Estimated by a model fitted to DFT

Task: estimate the surrogate HSE06 result for boron substituting for carbon next to indium substituting for carbon in 4H-SiC.
Answer: complex binding energy with E_F at the conduction band's bottom -0.34 eV

Q: What does estimated HSE06 give for As on O's site next to interstitial H in α-quartz SiO2 [P3221]?
A: The binding energy for all-neutral constituents is 4.63 eV.

Q: What does ML-predicted HSE06 give for C substituting for La and substitutional Ta on the La site on neighbouring sites in hexagonal La2O3?
A: The binding energy (positive if they attract) (C_La(+4) + Ta_La(+2) → C_La–Ta_La(+6)) is -0.06 eV.

Task: estimate the ML-estimated HSE06 result for the Cd-on-Hf substitution and an extra H atom between lattice sites side by side in monoclinic HfO2.
Answer: binding energy (positive if they attract) (Cd_Hf(-2) + H_i(+1) → Cd_Hf–H_i(-1)) 1 eV

Task: estimate the ML-predicted HSE06 result for Ag on Si's site next to Sb on Si's site in silicon.
Answer: defect-pair binding energy for Ag_Si(-2) + Sb_Si(+1) → Ag_Si–Sb_Si(-1) 1.09 eV

Task: estimate the surrogate HSE06 result for I on N's site next to Te on N's site in wurtzite GaN [P63mc].
Answer: complex binding energy for total charge +3 -0.66 eV

Q: What does surrogate HSE06 give for a complex of a Ba_Ti substitution and a vacancy on the oxygen site in anatase TiO2 [I41/amd]?
A: The binding energy (positive if they attract) (between neutral defects) is 5.13 eV.

Q: What does estimated HSE06 give for the H_i defect and La occupying one Si site on neighbouring sites in beta-Si3N4 [P63/m]?
A: The binding energy at E_F = the conduction band's bottom is -0.21 eV.